Output of a DFT surrogate (not calculations)

Calculations on a pair of Zn_Ca and Ca_Zn antisite defects in CaZn3S4 (P6_3/mmc) (charge: 0) with ML-r2SCAN yield a defect formation energy E_form of a closely spaced antisite pair of 1.39 eV.
Calculations on a pair of Au_Sr and Sr_Au antisite defects in SrAu (Pnma) (charge: 0) with ML-r2SCAN yield a defect formation energy E_form of a closely spaced antisite pair of 3.42 eV.